Machine-learning estimates, not calculations

HfSiO4, interstitially diffusing I in the -1 charge state, zircon-type by surrogate r2SCAN → diffusion barrier 0.3 eV
2H-AlN, complex of tungsten on the aluminum site and a N_i interstitial by surrogate HSE06 → binding energy of the pair in charge state +1 2.49 eV
Nb, vacancy-mediated vanadium diffusion on the Nb sublattice by ML-estimated DFT (r2SCAN) → migration barrier 1.07 eV
4H-SiC, single Na interstitial in the first coordination shell of an interstitial H atom by ML-HSE06 (remark: shallow levels aren't counted) → energy of the +2/0 transition above the valence band top 1.28 eV
Rh, Bi substituting Rh and migrating via a Rh vacancy, fcc by surrogate r2SCAN → hopping barrier for long-range diffusion 2.01 eV
BAs, Zr substituting B and migrating via a B vacancy [+1], zinc-blende by ML-predicted r2SCAN → migration barrier 3.86 eV
HfZrO4 (Pc), P_O-Cu_i complex, an ordered alloy by ML-HSE06 → fixed-charge binding energy (q = +6) -0.01 eV
β-Ga2O3, single Al atom replacing Ga with one Ni atom in an interstitial position as its nearest neighbour by estimated HSE06 (remark: shallow levels aren't counted) → transition level above valence band (+1/0) 3.28 eV
silicon, single C interstitial next to a single Si interstitial by estimated HSE06 (remark: shallow levels aren't counted) → +1/0 level, VBM-referenced 0.57 eV
HfO2 (Pca21), B on Hf's site next to Ti on Hf's site by ML-predicted HSE06 → binding energy (positive if they attract) (B_Hf(-1) + Ti_Hf(0) → B_Hf–Ti_Hf(-1)) 0.41 eV
alpha-Al2O3, Y substituting for Al beside a B_Al substitution by estimated HSE06 (remark: shallow levels aren't counted) → transition level above valence band (0/-2) 7.11 eV
zinc-blende CdTe, I_Te substitutional defect immediately neighbouring substitutional Ga on the Cd site by ML-HSE06 → binding energy for E_F pinned at mid-gap -0.35 eV
zinc-blende GaAs (F-43m), Ag_Ga-Ag_Ga pair by surrogate HSE06 → binding energy for E_F pinned at the valence band's top 0.3 eV
ZnS, Nb(Zn) diffusing via V(Zn) in the 0 charge state, zinc-blende by estimated HSE06 → migration barrier 1.66 eV
zinc-blende ZnSe (F-43m), first-neighbour pair formed by In substituting for Zn and the N interstitial by ML-estimated HSE06 (remark: shallow levels aren't counted) → charge transition level (+1/0) below the conduction band minimum 1.9 eV
zinc-blende ZnTe, diffusing I interstitials in the +3 charge state by estimated r2SCAN → migration energy 1.14 eV
tetragonal ZrO2, interstitially diffusing Al in charge state +1 by ML-predicted HSE06 → hopping barrier for long-range diffusion 1.8 eV
Y2O3 (Ia-3), Co migration by the interstitial mechanism, bixbyite, charge +2 by ML-r2SCAN → long-range migration barrier 1.18 eV
zinc-blende SiGe, Pt_Si-O_i pair, an ordered alloy by surrogate HSE06 (remark: shallow levels aren't counted) → ε(0/-1) above the valence band maximum 0.57 eV
TaN (P-6m2), Cu hopping via vacancies, WC-type, on N's site, paired with a vacancy of N by ML-estimated r2SCAN → hopping barrier for long-range diffusion 4.19 eV
hexagonal La2O3 (P-3m1), fluorine atom at an interstitial site next to interstitial sodium by ML-predicted HSE06 (remark: shallow levels aren't counted) → location of ε(0/-2) above the valence band edge 5.25 eV
rutile TiO2, 0 state of Fe on the Ti site paired with a Ti vacancy by estimated r2SCAN → energy barrier for diffusion (excluding formation) 2.03 eV
bulk 2H-WSe2, Mg_W-Si_W complex by ML-estimated HSE06 → binding energy (positive if they attract) (Fermi level at the valence band's top) 0.76 eV
wurtzite GaN (P63mc), interstitial H with Br substituting for N as its nearest neighbour by ML-predicted HSE06 → binding energy (positive if they attract) (Br_N(+2) + H_i(-1) → Br_N–H_i(+1)) 1.65 eV
α-quartz SiO2, first-neighbour pair formed by Zn on the Si sublattice and Na at an interstitial site by ML-predicted HSE06 → binding energy when E_F lies at the valence band's top 0.12 eV
crystalline InGaZnO4, with Ga and Zn ordered in rows, boron atom occupying a zinc site paired with a manganese atom at an interstitial site by surrogate HSE06 → defect-pair binding energy for B_Zn(+1) + Mn_i(+1) → B_Zn–Mn_i(+2) 0.52 eV
β-Si3N4 (P63/m), Cd-on-Si substitution adjacent to one Be atom in an interstitial position by estimated HSE06 → neutral-state association energy 7.65 eV
2H-WS2 (P63/mmc), F_i-Na_i pair by ML-predicted HSE06 → binding energy, neutral complex from neutral partners 2.13 eV
rutile SnO2, one W atom in place of a host Sn atom immediately neighbouring one Mn atom in an interstitial position by ML-estimated HSE06 (remark: shallow levels aren't counted) → +2/+1 ionization level above the VBM 2.09 eV
bixbyite In2O3 (Ia-3), Y on the In sublattice and a single Ga atom replacing O on neighbouring sites by surrogate HSE06 → energy released by the reaction Ga_O(+5) + Y_In(0) → Ga_O–Y_In(+5) 0.22 eV
rhombohedral LaAlO3, Lu substituting for Al adjacent to Zn on the La sublattice by ML-HSE06 → binding energy (positive if they attract) (between neutral defects) 0.68 eV
germanium, C on interstitial sites, q = +2 by ML-predicted r2SCAN → migration barrier 0.67 eV